Surrogate-model predictions

- HfO2 (Pca21), Mg_Hf-Li_i pair: estimated HSE06 binding energy (positive if they attract) (Fermi level at the host's own trapped hole's level) 0.46 eV
- 4H-SiC (P63mc), complex of phosphorus at a silicon site and the carbon vacancy: ML-HSE06 E_B (neutral) 2.41 eV